# Surrogate-model predictions for materials that may not exist (not first-principles results)

ML-r²SCAN run on Sr3Mo–SiO2 interface (remark: a learned potential made the glass) finished: unrelaxed Wad = 2.97 J/m^2
ML-r²SCAN run on ZrTaZn2Ni5 (P4/mmm, #123) finished: Drude plasma frequency = 3.92 eV
ML-r²SCAN run on ordered ZnSnAs0.5P1.5 (C2, #5), (100) surface finished: specific surface energy = 0.81 J/m^2
ML-r²SCAN run on Nb2RhPd (P4/mmm), (001) surface finished: r²SCAN ΔE_ads(N) = -2.29 eV
ML-r2SCAN with HSE06's shift run on amorphous Ta21.2Zn13O65.9 (remark: a learned potential made the glass; this method failed a lab check) finished: estimated band gap energy by the Tauc method = 4.70 eV
an ML model of the study of a defect (r2SCAN, against HSE06's band edges) run on chrysoberyl (BeAl2O4), I_i (remark: further charges may be stable) finished: defect formation energy E_f (EF at midgap, most favorable chemical potentials) = 8.67 eV
ML-r²SCAN run on Li3In2Ga17SbAu (C2/m) finished: Drude plasma frequency = 4.72 eV
ML-r²SCAN run on MnCo3Ru12W8 (Pnma) finished: bulk modulus = 296 GPa